ZnTe/Ge heterojunction, (001) orientation, at the in-plane lattice constant of GaAs by ML-HSE06 with spin–orbit coupling -> estimated band gap of Ge 0.69 eV
Au<sub>2</sub>Ga<sub>3</sub>HfPd (Cmcm) by ML-r2SCAN -> C11 176 GPa
La<sub>2</sub>Te<sub>3</sub> (P-3m1) by ML-r²SCAN+rVV10 -> highest lattice vibrational frequency 163 cm-1
Al<sub>4</sub>Ni<sub>9</sub>Si<sub>12</sub> (F-43m) by ML-r2SCAN -> Young's modulus E 213 GPa